Crystal & Theory & Remark & Valence band lineup (Al$_{0.75}$Ga$_{0.25}$As measured from In$_{0.4375}$Ga$_{0.5625}$As) [eV] \\
\hline
Al0.75Ga0.25As/In0.4375Ga0.5625As on GaAs(001) & ML-HSE06 with spin–orbit coupling & this method failed a lab check & -0.59 \\